Learned estimates of DFT results for possibly hypothetical materials:

With ML-DFT-r2SCAN, we obtain for Ti3ZnC (space group No. 12) a root-mean-square Fermi velocity of 2.1 ×10⁵ m/s.
With ML-DFT-r2SCAN, we obtain for Ca12InCu2Ag4AuS6 (space group No. 59) a root-mean-square Fermi velocity of 4.7 ×10⁵ m/s.
With ML-DFT-r2SCAN, we obtain for PdPtGa4 (space group No. 123) a root-mean-square Fermi velocity of 11 ×10⁵ m/s.
With ML-DFT-r2SCAN, we obtain for TiPtIrGe (space group No. 119) a root-mean-square Fermi velocity of 4.8 ×10⁵ m/s.
Calculations on Mg3Zn2SbRu6Au12 (space group P4/mmm) with ML-DFT-r2SCAN yield a root-mean-square Fermi velocity of 4.4 ×10⁵ m/s.
Calculations on Hf3Co2Ir (space group No. 65) with ML-DFT-r2SCAN yield a root-mean-square Fermi velocity of 4.8 ×10⁵ m/s.
Calculations on CaAuNi2Al (space group No. 44) with ML-DFT-r2SCAN yield a root-mean-square Fermi velocity of 5.3 ×10⁵ m/s.
With ML-DFT-r2SCAN, we obtain for Y3AlPt2In2Sn (space group No. 119) a root-mean-square Fermi velocity of 4.1 ×10⁵ m/s.